Neural-network predictions for materials that may not exist:

When amorphous Fe₆₁Co₂₆Zr₁₃ is calculated with ML-r2SCAN meta-GGA (remark: a learned potential made the glass), the density is 7.8 g/cm3.

We ran ML-r2SCAN+rVV10 on amorphous (HfO₂)₀.₈₄₈(SiO₂)₀.₁₄₁(B₂O₃)₀.₀₁ (remark: a learned potential made the glass) and found that its density is 8.4 g/cm3.

We ran ML-r2SCAN+rVV10 on amorphous (ZrO₂)₀.₄₇(SiO₂)₀.₃₆(SnO₂)₀.₁₁(ZnO)₀.₀₆ (remark: a learned potential made the glass) and found that its density is 4.4 g/cm3.

When amorphous Ta49Ti27Pb24 oxide is calculated with ML-r2SCAN+rVV10 (remark: a learned potential made the glass), the density is 7.1 g/cm3.

We ran ML-r2SCAN+rVV10 on amorphous (Bi₂O₃)₀.₄₈₁(SiO₂)₀.₄₅₉(ZrO₂)₀.₀₅₉ (remark: a learned potential made the glass) and found that its density is 6.9 g/cm3.

We ran ML-r2SCAN+rVV10 on amorphous As₄₀Sb₂₁Te₃₉ (remark: a learned potential made the glass) and found that its density is 5.6 g/cm3.

We ran ML-r2SCAN+rVV10 on amorphous Si47W27Al14Ge12 oxide (remark: a learned potential made the glass) and found that its density is 3.5 g/cm3.

We ran ML-r2SCAN+rVV10 on amorphous (WO₃)₀.₆₁₈(ZrO₂)₀.₃₃₅(B₂O₃)₀.₀₄₇ (remark: a learned potential made the glass) and found that its density is 5.2 g/cm3.

When amorphous Sb12Te74Se14 is calculated with ML-r2SCAN+rVV10 (remark: a learned potential made the glass), the density is 5.7 g/cm3.

We ran ML-r2SCAN meta-GGA on amorphous Ni₈₂Y₆Si₁₂ (remark: a learned potential made the glass) and found that its density is 8.1 g/cm3.

When amorphous Si₄C₆₅N₃₁ (at.%) is calculated with ML-r2SCAN meta-GGA (remark: a learned potential made the glass), the density is 3.6 g/cm3.

When amorphous As₅₇S₄₃ is calculated with ML-r2SCAN+rVV10 (remark: a learned potential made the glass), the density is 3.5 g/cm3.

When amorphous S64La23Ti8Bi5 oxide is calculated with ML-r2SCAN+rVV10 (remark: a learned potential made the glass), the density is 4.0 g/cm3.

When amorphous (B₂O₃)₀.₃₈₈(BaO)₀.₅₆₁(Y₂O₃)₀.₀₅ is calculated with ML-r2SCAN+rVV10 (remark: a learned potential made the glass), the density is 4.2 g/cm3.

When amorphous Bi₁₁P₅Te₆Se₇₈ is calculated with ML-r2SCAN+rVV10 (remark: a learned potential made the glass), the density is 4.7 g/cm3.

We ran ML-r2SCAN meta-GGA on amorphous Fe₅₁Co₃₄B₁₅ (remark: a learned potential made the glass) and found that its density is 7.8 g/cm3.

When amorphous (In₂O₃)₀.₄₃₉(MgO)₀.₅₆₁ is calculated with ML-r2SCAN+rVV10 (remark: a learned potential made the glass), the density is 5.7 g/cm3.

We ran ML-r2SCAN meta-GGA on amorphous Ca₆₀Ti₂₉Fe₁₁ (remark: a learned potential made the glass) and found that its density is 2.3 g/cm3.

When amorphous (SiO₂)₀.₅₂₉(B₂O₃)₀.₂₀₆(La₂O₃)₀.₁₄(Al₂O₃)₀.₁₂₅ is calculated with ML-r2SCAN+rVV10 (remark: a learned potential made the glass), the density is 3.3 g/cm3.

We ran ML-r2SCAN meta-GGA on amorphous Zr62Ta14Pt11Cu13 (remark: a learned potential made the glass) and found that its density is 9.2 g/cm3.

When amorphous (In₂O₃)₀.₃₅₁(ZnO)₀.₄₇₃(ZrO₂)₀.₁₇₆ is calculated with ML-r2SCAN+rVV10 (remark: a learned potential made the glass), the density is 6.3 g/cm3.

When amorphous W₄₇Ir₁₀B₄₃ is calculated with ML-r2SCAN meta-GGA (remark: a learned potential made the glass), the density is 15.7 g/cm3.

When amorphous B₀.₇₁Y₀.₂₉O₁.₀₅₄N₀.₂₉₇ is calculated with ML-r2SCAN+rVV10 (remark: a learned potential made the glass), the density is 3.3 g/cm3.

When amorphous Ta₃₉Si₁₇Sb₅S₃₉ is calculated with ML-r2SCAN+rVV10 (remark: a learned potential made the glass), the density is 8.5 g/cm3.